# Neural-network predictions for possibly hypothetical materials (not first-principles results)

Li4Cr3Ti3V2O16 (P1) by ML-HSE -> high-frequency dielectric constant 4.65